Estimated by a model fitted to DFT

Cr3Si(100) on SrAgP(10-14) by ML-predicted r2SCAN+rVV10 (remark: this method failed a lab check: work of separation) → separation work 1.9 J/m2
Pb(111)/NiSi2(111) by ML-predicted r2SCAN+rVV10 (remark: this method has passed no lab check, and failed one on pairs that react) → ideal work of separation (W_sep) 1.2 J/m2
PdCoO2(01-12) on LaNbO4(22-1) by ML-predicted r2SCAN+rVV10 (remark: this method failed a lab check: work of separation) → separation work 1.3 J/m2
P63/mmc C(0001) on P63/mmc BaAgSb(0001) by ML-predicted r2SCAN+rVV10 (remark: this method failed a lab check: work of separation) → separation work 0.4 J/m2
Sn(100)/TaN-terminated ε-TaN-structured TaN(11−21) by ML-predicted r2SCAN+rVV10 (remark: this method has passed no lab check, and failed one on pairs that react) → ideal work of separation (W_sep) 2 J/m2
Fm-3m CaF2(110) on P63/mmc LaSeF(10-10) by ML-predicted r2SCAN+rVV10 → separation work 0.7 J/m2
Ag(001)/Sn-terminated Zr2SnC(0001) by ML-predicted r2SCAN+rVV10 (remark: this method has passed no lab check, and failed one on pairs that react) → ideal work of separation (W_sep) 2 J/m2
Ti(0001) on ZnGeO3(0001) by ML-predicted r2SCAN+rVV10 (remark: this method failed a lab check: work of separation) → separation work 2.5 J/m2
ErMg(111) on Ni2Ge(001) by ML-predicted r2SCAN+rVV10 → separation work 3.7 J/m2
TiAl(001) on Sc5Ge3(0001) by ML-predicted r2SCAN+rVV10 → separation work 3.1 J/m2
TbHg(111) on HfTe2(0001) by ML-predicted r2SCAN+rVV10 → separation work 1.5 J/m2
R3m NiS(02-21) on P63/m Ti3Se4(10-10) by ML-predicted r2SCAN+rVV10 → separation work 1.8 J/m2
AuSn4(010) on RbN3(001) by ML-predicted r2SCAN+rVV10 (remark: this method failed a lab check: work of separation) → separation work 0.4 J/m2
YSi(001) on Cu3Al(021) by ML-predicted r2SCAN+rVV10 → separation work 2.2 J/m2
HoRh(110) on MoP(10-11) by ML-predicted r2SCAN+rVV10 → separation work 3.3 J/m2
Fm-3m ThGe(100) on Im-3m V(111) by ML-predicted r2SCAN+rVV10 → separation work 2.9 J/m2
LaH2(110) on ThO2(111) by ML-predicted r2SCAN+rVV10 (remark: this method failed a lab check: work of separation) → separation work 0.8 J/m2
NbGa3(001) on Cu2HgSiTe4(103) by ML-predicted r2SCAN+rVV10 (remark: this method failed a lab check: work of separation) → separation work 1.5 J/m2
V(110) on MgCl2(0001) by ML-predicted r2SCAN+rVV10 (remark: this method failed a lab check: work of separation) → separation work 0.2 J/m2
rhombohedral LaAlO3(01-12) on GaP(100) by ML-predicted r2SCAN+rVV10 → separation work 1.8 J/m2
Pm-3m YPt3(100) on P4/nmm ZrSiS(001) by ML-predicted r2SCAN+rVV10 → separation work 1.8 J/m2
V(110) on tetragonal YSi2(103) by ML-predicted r2SCAN+rVV10 → separation work 3.5 J/m2
PrH2(110) on TaAs2(20-1) by ML-predicted r2SCAN+rVV10 → separation work 1.9 J/m2
SrSn(010) on As(0001) by ML-predicted r2SCAN+rVV10 → separation work 0.8 J/m2